{"formula": "Sr0.5Pb0.5SnO3–BiYO3 heterointerface on LaLuO3(001)", "xc": "an ML model of a dielectric-dependent hybrid+SOC", "remark": "this method failed a lab check", "valence band offset of Sr0.5Pb0.5SnO3 with respect to BiYO3 [eV]": -0.5}
{"formula": "YNbAlBi2CO6", "sg": "P21/c", "xc": "ML-r²SCAN", "r2SCAN-BTE orientationally averaged lattice thermal conductivity at 300 K in the isotopically pure limit [W m⁻¹ K⁻¹]": 4}
{"formula": "LaPtAu2 (110) surface", "sg": "C2/c", "xc": "ML-r²SCAN", "vacuum work function [eV]": 3.9}
{"formula": "a-Al24.8Ge9.6Ta2.6O63", "xc": "ML-r²SCAN", "remark": "a learned potential made the glass", "static dielectric constant ε0": 9}
{"formula": "bilayer HfP3", "xc": "ML-r2SCAN+rVV10", "remark": "this method failed a lab check", "ideal work of separation [J m-2]": 0.41}
{"formula": "amorphous tantalum-silver-germanium-selenium (49 at.% Ta, 11 at.% Ag, 38 at.% Ge and 2 at.% Se)", "xc": "ML-r2SCAN+rVV10", "remark": "a learned potential made the glass", "density ρ [g/cm^3]": 12.2}
{"formula": "TaMoSn2", "sg": "P4/mmm", "xc": "ML-r²SCAN", "ΔEf [eV atom⁻¹]": 0.2}
{"formula": "TlFeCl3·2H2O", "sg": "Pcca", "xc": "ML-r2SCAN+U", "mh* [m_0]": 15}
{"formula": "tungsten(IV) sulfide (WS2)", "sg": "R3m", "case": "substitutional Cl impurity at the S site", "xc": "ML-HSE06", "remark": "further charges may be stable", "acceptor ionization energy (-1/0) [eV]": 1.5}
{"formula": "a-Zr29.1La3.1Al2.1O65.8", "xc": "ML-r²SCAN", "remark": "a learned potential made the glass", "static dielectric constant ε0": 23}
{"formula": "Ca2YAgAsBr5", "sg": "R-3m", "xc": "ML-HSE06", "estimated VBM–CBM gap [eV]": 2.3}
{"formula": "amorphous germanium-antimony-selenium (8 at.% Ge, 22 at.% Sb and 70 at.% Se)", "xc": "ML-r2SCAN with HSE06's shift", "remark": "a learned potential made the glass; this method failed a lab check", "estimated Tauc optical gap [eV]": 1.4}
{"formula": "TaIn3CuSn2Se9", "sg": "Cm", "xc": "ML-HSE06", "estimated VBM–CBM gap [eV]": 0.0}
{"formula": "MgBe2SeS2", "sg": "Imm2", "case": "Be antisite on the Se site, in the growth regime where the defect forms most readily", "xc": "ML-r2SCAN+rVV10 with HSE06 band edges", "remark": "further charges may be stable", "formation energy with the Fermi level at midgap [eV]": 3.0}
{"formula": "(NOF2)(BF4)", "sg": "P1", "xc": "ML-r2SCAN+rVV10", "ΔEf [eV atom⁻¹]": -1.9}
{"formula": "C18H7F5", "sg": "C2/c", "xc": "ML-r2SCAN+rVV10", "mh* [m_0]": 5}
{"formula": "Sr2CoO3F (101) surface", "sg": "P4/nmm", "case": "from the bulk band edges", "xc": "ML-HSE06", "ionization energy [eV]": 5.1}
{"formula": "Sr6CaNb2O9", "sg": "P-31m", "case": "(10-11) surface", "xc": "ML-r2SCAN+rVV10", "vacuum work function [eV]": 2.6}
{"formula": "Cr5Ag3AsP6O30", "sg": "P-1", "xc": "ML-r2SCAN+U", "ΔEf [eV atom⁻¹]": -1.9}
{"formula": "TmFe3Ge2 (30-31) surface", "sg": "P6/mmm", "xc": "ML-r²SCAN", "vacuum work function [eV]": 4.0}
{"formula": "amorphous Ge51Zr49 oxide", "xc": "ML-r2SCAN with HSE06's shift", "remark": "a learned potential made the glass; this method failed a lab check", "estimated Tauc optical gap [eV]": 5.1}
{"formula": "InAs0.0625P0.9375/Zn0.75Mg0.25Se0.9375Te0.0625 on Zn0.75Cd0.25Se(001)", "xc": "ML-HSE06+SOC", "remark": "this method failed a lab check", "valence band offset of InAs0.0625P0.9375 with respect to Zn0.75Mg0.25Se0.9375Te0.0625 [eV]": 0.6}
{"formula": "AlCrOS2", "sg": "C2/c", "xc": "ML-r²SCAN", "estimated VBM–CBM gap [eV]": 1.3}
{"formula": "Li26Zn6Ga2As6Se13", "sg": "P21", "xc": "ML-r2SCAN+rVV10", "remark": "without LO-TO splitting", "ω_max(Γ) [1/cm]": 429}